Surrogate-model predictions

Within surrogate HSE06, a complex of Cu replacing a Zr atom and a Cl interstitial in monoclinic ZrO2 (remark: shallow levels aren't counted) is found to have a (-2/-3) level measured from the valence band maximum of 3.45 eV.
Within ML-HSE06, As on O's site next to Re on Si's site in α-quartz SiO2 (space group P3221) (remark: shallow levels aren't counted) is found to have a -1/-2 level, VBM-referenced of 7.32 eV.
Within surrogate HSE06, one H atom in an interstitial position with substitutional Te on the Sb site as its nearest neighbour in zinc-blende GaSb (space group F-43m) (remark: shallow levels aren't counted) is found to have an energy of the +2/0 transition above the valence band top of 0.05 eV.
A single Bi atom replacing Si with interstitial Na as its nearest neighbour in diamond cubic Si (space group Fd-3m) was studied in estimated HSE06 (remark: shallow levels aren't counted), where its (+1/0) level measured from the valence band maximum equals 0.95 eV.
W on the Ga sublattice as a nearest neighbour of Cl on the O sublattice in monoclinic Ga2O3 was studied in ML-predicted HSE06 (remark: shallow levels aren't counted), where its transition level above valence band (+3/+2) equals 1.94 eV.
A nearest-neighbor pair of an extra, interstitial C atom and Al replacing a Ge atom in rutile GeO2 was studied in estimated HSE06 (remark: shallow levels aren't counted), where its energy of the +3/+1 transition above the valence band top equals 1.9 eV.
The nearest-neighbour configuration of the Cr interstitial and one Cu atom in an interstitial position in α-Al2O3 was studied in ML-predicted HSE06 (remark: shallow levels aren't counted), where its location of ε(+4/+3) above the valence band edge equals 2.03 eV.
Within ML-estimated HSE06, the nearest-neighbour pair of the In_Hf substitutional defect and Cd substituting for Hf in monoclinic HfO2 (remark: shallow levels aren't counted) is found to have a ε(0/-1) referenced to the valence band edge of 0.81 eV.
The Ta_Ga-Ni_i complex in wurtzite GaN was studied in ML-predicted HSE06 (remark: shallow levels aren't counted), where its ε(+1/0) referenced to the valence band edge equals 2.83 eV.
The Al_Ga substitutional defect adjacent to the Be_In substitutional defect in InGaZnO4 (space group P2/m) (an ordered alloy) was studied in surrogate HSE06 (remark: shallow levels aren't counted), where its thermodynamic charge transition level (+1/0) from the valence band equals 0.35 eV.
Within surrogate HSE06, Sc on Hf's site next to a vacancy of Hf in HfZrO4 (space group Pc) (an ordered alloy) (remark: shallow levels aren't counted) is found to have a (-2/-3) level measured from the valence band maximum of 1.94 eV.
Within estimated HSE06, P at a site normally held by Si next to Pd substituting for C in 4H-SiC (space group P63mc) (remark: shallow levels aren't counted) is found to have a transition level for +2/+1 relative to the VBM of 0.56 eV.
Carbon replacing an aluminum atom next to nitrogen replacing an oxygen atom in rhombohedral LaAlO3 was studied in surrogate HSE06 (remark: shallow levels aren't counted), where its +2/0 level, VBM-referenced equals 1.63 eV.
A Fe atom occupying a La site next to Ta in place of one La atom in A-type La2O3 was studied in surrogate HSE06 (remark: shallow levels aren't counted), where its ε(-2/-3) above the valence band maximum equals 4.8 eV.
A nearest-neighbor pair of an extra, interstitial hydrogen atom and gallium replacing an aluminum atom in wurtzite AlN was studied in ML-estimated HSE06 (remark: shallow levels aren't counted), where its transition level for +1/-1 relative to the VBM equals 3.28 eV.
Within ML-predicted HSE06, Li substituting for Si directly beside C substituting for O in sinoite (Si2N2O) (remark: shallow levels aren't counted) is found to have a transition level above valence band (-4/-5) of 5.28 eV.